## Mo3Al4Ga2 [C2]
ML-DFT (r2SCAN) results
hyperbolic spectral bandwidth Δ(ħω): 0.00 eV

## orthorhombic Ca2RhIrSb2 [Ibam, No. 72]
ML-DFT (r2SCAN) results
hyperbolic spectral bandwidth Δ(ħω): 0.00 eV

## hexagonal Mg2Au3Ge [P63/mmc, No. 194]
ML-DFT (r2SCAN) results
hyperbolic spectral bandwidth Δ(ħω): 0.00 eV

## tetragonal MnAlAuRu [I-4m2, No. 119]
ML-DFT (r2SCAN) results
hyperbolic spectral bandwidth Δ(ħω): 0.00 eV

## Au3Co3Te8 [R-3m]
ML-DFT (r2SCAN) results
hyperbolic spectral bandwidth Δ(ħω): 0.00 eV

## orthorhombic Ba6Sr9Ir4Pd6Au15 [Cmcm, No. 63]
ML-DFT (r2SCAN) results
hyperbolic spectral bandwidth Δ(ħω): 0.00 eV

## orthorhombic HoPd6Au5 [Cmmm, No. 65]
ML-DFT (r2SCAN) results
hyperbolic spectral bandwidth Δ(ħω): 0.00 eV

## Ti4MoPd [P4/mmm]
ML-DFT (r2SCAN) results
hyperbolic spectral bandwidth Δ(ħω): 0.00 eV

## orthorhombic InNiAl [Pnma, No. 62]
ML-DFT (r2SCAN) results
hyperbolic spectral bandwidth Δ(ħω): 0.00 eV

## tetragonal Ba2CoGaSn [P4/mmm, No. 123]
ML-DFT (r2SCAN) results
hyperbolic spectral bandwidth Δ(ħω): 0.00 eV

## tetragonal CaNiCuSi2 [I-4m2, No. 119]
ML-DFT (r2SCAN) results
hyperbolic spectral bandwidth Δ(ħω): 0.00 eV

## tetragonal Sr2Te3AgAs4 [P-4m2, No. 115]
ML-DFT (r2SCAN) results
hyperbolic spectral bandwidth Δ(ħω): 0.39 eV

## orthorhombic TiPdPt4 [Cmmm, No. 65]
ML-r2SCAN+rVV10 results
hyperbolic spectral bandwidth Δ(ħω): 0.00 eV

## tetragonal Os4CuGa5 [P4/mmm, No. 123]
ML-DFT (r2SCAN) results
hyperbolic spectral bandwidth Δ(ħω): 0.00 eV

## triclinic Mg2In6Ga [P-1, No. 2]
ML-DFT (r2SCAN) results
hyperbolic spectral bandwidth Δ(ħω): 0.00 eV

## Mg2PdAl3 [Pmna]
ML-DFT (r2SCAN) results
hyperbolic spectral bandwidth Δ(ħω): 0.00 eV